Crystal  Theory  Remark  Electron barrier [eV]
Cr3Ga/Si (110), with segregated B  ML-r²SCAN with HSE06 band edges  this method failed a lab check  0.5